Machine-learning estimates, not calculations

crystal	method	remark	work per unit area to separate the interface into two free surfaces [J m⁻²]
cubic La (100) grown on orthorhombic GeAsSe (001)	ML-predicted r2SCAN+rVV10	this method failed a lab check: work of separation	2.6